Surrogate-model predictions

Pd₁₆S₇(110)/HgPo(110) | surrogate r2SCAN+rVV10 | ideal work of separation (W_sep): 2.11 J/m2
R-3c NdAlO3(10-11) on Pnma YAlO3(110) | surrogate r2SCAN+rVV10 | ideal work of separation (W_sep): 3.24 J/m2
Zr₅Te₄(110)/V(100) | surrogate r2SCAN+rVV10 | ideal work of separation (W_sep): 2.18 J/m2
KAuO₂(010)/MgH₂(100) | surrogate r2SCAN+rVV10 | ideal work of separation (W_sep): 0.11 J/m2
Ca(001) on LiF(001) (rock salt structure) | surrogate r2SCAN+rVV10 (remark: this method failed a lab check: a work of adhesion's change between two substrates) | separation work: 0.28 J/m2
Cu(100)/Li₃Sb(100) | surrogate r2SCAN+rVV10 (remark: this method failed a lab check: work of separation) | ideal work of separation (W_sep): 1.56 J/m2
CrB₄(001)/LiO(0001) | surrogate r2SCAN+rVV10 (remark: this method failed a lab check: work of separation) | ideal work of separation (W_sep): 1.02 J/m2
RuB₂(001)/Zr₂InN(101̄0) | surrogate r2SCAN+rVV10 | ideal work of separation (W_sep): 2.25 J/m2
NbB(010)/PrH₂(111) | surrogate r2SCAN+rVV10 | ideal work of separation (W_sep): 2.63 J/m2
Pnnm NiSb2(010) on R-3c CaCO3(10-14) | surrogate r2SCAN+rVV10 (remark: this method failed a lab check: work of separation) | ideal work of separation (W_sep): 0.32 J/m2
Ti₂GaN(0001)/Al₄C₃(0001) | surrogate r2SCAN+rVV10 (remark: this method failed a lab check: work of separation) | ideal work of separation (W_sep): 2.49 J/m2
Ag(100)/MoP(0001) | surrogate r2SCAN+rVV10 | ideal work of separation (W_sep): 3.12 J/m2